1. Ta9W (Cmmm, #65): ML-DFT-r2SCAN plasma frequency 7.1 eV
2. Ta5B6/BAs(001): ML-DFT-r2SCAN interface energy 2.0 J/m²
3. NaCaPO4 (P-1, #2), temperature: 300: ML-DFT-r2SCAN mean lattice thermal conductivity with one isotope of each element at 300 K by the Boltzmann equation in r2SCAN 2.0 W/(m K)
4. C8H6AgNO2 (P2_1/c, #14): ML-DFT-HSE06 predicted band gap 3.3 eV